Formula, Theory, Remark, Formation energy [eV atom⁻¹]
amorphous Sb21Ge22S51Se6, ML-r2SCAN+D3, a learned potential made the glass, -0.20